Machine-learning estimates, not calculations

crystal; functional; remark; result
body-centered cubic Nb(110) grown on TiSi2(010) (Fddd); estimated r²SCAN+rVV10; -; ideal work of separation (W_sep) 4.02 J/m²
trigonal BaMg2P2(0001) grown on tetragonal BiOCl(001); estimated r²SCAN+rVV10; -; ideal work of separation (W_sep) 0.47 J/m²
orthorhombic LaLuO3(100) grown on orthorhombic CaZrO3(010); estimated r²SCAN+rVV10; -; ideal work of separation (W_sep) 1.47 J/m²
orthorhombic V3B4(110) grown on rhombohedral KHoS2(0001); estimated r²SCAN+rVV10; this method failed a lab check: work of separation; ideal work of separation (W_sep) 0.42 J/m²
hexagonal Zr(10-10) grown on InSe(0001) (P-6m2); estimated r²SCAN+rVV10; this method failed a lab check: work of separation; ideal work of separation (W_sep) 2.5 J/m²
tetragonal Nb5Se4(110) grown on orthorhombic KCuO2(010); estimated r²SCAN+rVV10; this method failed a lab check: work of separation; ideal work of separation (W_sep) 0.23 J/m²
cubic TiC(100) grown on hexagonal LaCu2(10-11); estimated r²SCAN+rVV10; -; ideal work of separation (W_sep) 2.18 J/m²
cubic CaO(100) grown on cubic Tl2PtCl6(110); estimated r²SCAN+rVV10; -; ideal work of separation (W_sep) 0.38 J/m²
cubic CoSi2(111) grown on monoclinic Hf2Te(001); estimated r²SCAN+rVV10; -; ideal work of separation (W_sep) 1.57 J/m²
Pm-3m LaZn(110) on Pm-3m NbIr3(100); estimated r²SCAN+rVV10; -; ideal work of separation (W_sep) 4.19 J/m²
Cr(110)/Sn-terminated CaSnO3(010) (orthorhombic perovskite type); estimated r²SCAN+rVV10; this method failed a lab check: a work of adhesion's change between two substrates; separation work 3.35 J/m²
Fddd TiGe2(111) on Pnma Ru2Si(001); estimated r²SCAN+rVV10; -; ideal work of separation (W_sep) 3.66 J/m²
Cmce Ga(100) on Im-3m W(100); estimated r²SCAN+rVV10; -; ideal work of separation (W_sep) 4.14 J/m²
tetragonal Ta2B(001) grown on cubic BaO(100); estimated r²SCAN+rVV10; this method failed a lab check: work of separation; ideal work of separation (W_sep) 1.39 J/m²
Ta(110) on IrSi(011) (MnP structure); estimated r²SCAN+rVV10; this method has passed no lab check, and failed one on pairs that react; separation work 4.44 J/m²
I41/amd Mo2N(001) on Cmc21 SrBi2Ta2O9(100); estimated r²SCAN+rVV10; this method failed a lab check: work of separation; ideal work of separation (W_sep) 2.09 J/m²
Cu(001)/Y2O3(110) (bixbyite type); estimated r²SCAN+rVV10; this method failed a lab check: a work of adhesion's change between two substrates; separation work 1.19 J/m²
rhombohedral RbLaO2(10-14) grown on tetragonal Ca4Sb2O(001); estimated r²SCAN+rVV10; -; ideal work of separation (W_sep) 0.59 J/m²
orthorhombic Rb2S3(010) grown on scheelite-type CaWO4(001); estimated r²SCAN+rVV10; -; ideal work of separation (W_sep) 0.52 J/m²
FeB-type ZrGe(110) grown on hexagonal Mg(0001); estimated r²SCAN+rVV10; -; ideal work of separation (W_sep) 1.58 J/m²
body-centered cubic Li(110) grown on cubic Ta3Al2C(110); estimated r²SCAN+rVV10; -; ideal work of separation (W_sep) 2.34 J/m²
Nb(110)/LiAlO2(100) (γ-LiAlO2 type); estimated r²SCAN+rVV10; this method failed a lab check: a work of adhesion's change between two substrates; separation work 1.24 J/m²
Rh(111) on Zr-ended Zr2SnC(0001) (211 MAX structure); estimated r²SCAN+rVV10; this method has passed no lab check, and failed one on pairs that react; separation work 5.44 J/m²
I4/mmm Rb2HgO2(110) on Fm-3m GeTe(100); estimated r²SCAN+rVV10; -; ideal work of separation (W_sep) 0.45 J/m²